Surrogate-model predictions

{"compound": "Ru7B3(10-10)/MgCu2(100) stack", "method": "surrogate r²SCAN+rVV10", "work of separation [J/m²]": 3.74}
{"compound": "Pm-3m FeCo(110) on Fm-3m Ag(100)", "method": "surrogate r²SCAN+rVV10", "work of separation [J/m²]": 2.85}
{"compound": "BaHI(001)/FeF2(110) stack", "method": "surrogate r²SCAN+rVV10", "work of separation [J/m²]": 0.69}
{"compound": "TiB(101)/NiB(010) stack", "method": "surrogate r²SCAN+rVV10", "work of separation [J/m²]": 4.15}
{"compound": "hexagonal GaN(10-10)/ilmenite-type CaSnO3(01-12) stack", "method": "surrogate r²SCAN+rVV10", "work of separation [J/m²]": 1.39}
{"compound": "Al(100)/MgBe2N2(10-11) stack", "method": "surrogate r²SCAN+rVV10", "remark": "this method failed a lab check: work of separation", "work of separation [J/m²]": 0.49}
{"compound": "Au(100)/MgSiAs2(101) stack", "method": "surrogate r²SCAN+rVV10", "remark": "this method failed a lab check: work of separation", "work of separation [J/m²]": 1.67}
{"compound": "P63/mmc Hf(10-10) on P63/mmc Zr(10-11)", "method": "surrogate r²SCAN+rVV10", "work of separation [J/m²]": 3.64}
{"compound": "Pbam Ru5Si3(010) on P63/mmc Os(10-11)", "method": "surrogate r²SCAN+rVV10", "work of separation [J/m²]": 5.18}
{"compound": "PtSi(100)/TbN(100) stack", "method": "surrogate r²SCAN+rVV10", "remark": "this method failed a lab check: work of separation", "work of separation [J/m²]": 2.52}
{"compound": "Tm(10-10)/HoHg(110) stack", "method": "surrogate r²SCAN+rVV10", "work of separation [J/m²]": 2.28}
{"compound": "Fd-3m NdPt2(110) on F-43m AlP(110)", "method": "surrogate r²SCAN+rVV10", "remark": "this method failed a lab check: work of separation", "work of separation [J/m²]": 2.32}